* LaAu3Pt2 (C2/m): ML-DFT (r2SCAN) ρλ along the most favorable axis 19.2 ×10⁻¹⁶ Ω m²